Estimated by a model fitted to DFT

Calculations on interstitial Mn paired with the Sn_C substitutional defect at nearest-neighbour distance in diamond with ML-HSE06 yield a binding energy (positive if they attract) (Fermi level at mid-gap) of 0.72 eV.
Calculations on interstitial Fe paired with a N atom at an interstitial site in diamond cubic Si with ML-HSE06 (remark: shallow levels aren't counted) yield a +1/0 thermodynamic level (from VBM) of 0.55 eV.
Calculations on a missing Ga atom beside Sr at a Ga site in zinc-blende GaP with estimated HSE06 (remark: shallow levels aren't counted) yield a transition level for 0/-1 relative to the VBM of 0.75 eV.
Calculations on As migration by the interstitial mechanism in ZnSe (F-43m) (zinc-blende, charge +1) with surrogate r2SCAN yield an activation energy for migration of 0.66 eV.
Calculations on Ti on the Ga site paired with an extra, interstitial Be atom in β-Ga2O3 (C2/m) with ML-HSE06 yield a binding energy (positive if they attract) (between neutral defects) of 0.09 eV.
Calculations on the Ni_Ga-V_Ga pair in hexagonal GaN with estimated HSE06 yield a fixed-charge binding energy for Ni_Ga(0) + v_Ga(+1) → Ni_Ga–v_Ga(+1) of 0.77 eV.
Calculations on Ga at a P site beside Ga in place of one In atom in zinc-blende InP with ML-HSE06 yield a binding energy of the complex formed via Ga_In(0) + Ga_P(-1) → Ga_In–Ga_P(-1) of 0.3 eV.
Calculations on the Hf monovacancy immediately neighbouring the Ga-on-Hf substitution in hafnon, HfSiO4 with ML-estimated HSE06 (remark: shallow levels aren't counted) yield an energy of the +2/+1 transition above the valence band top of 0.29 eV.